# Surrogate-model predictions for possibly hypothetical materials (not calculations)

## orthorhombic V$_{7}$Si$_{8}$PO$_{32}$ [Fmm2, no. 42]
ML-DFT (r2SCAN) results
density ρ: 3.29 g cm⁻³

## orthorhombic NaGdMnTe$_{3}$ [Cmcm, no. 63]
ML-r2SCAN+rVV10 results
density ρ: 5.50 g cm⁻³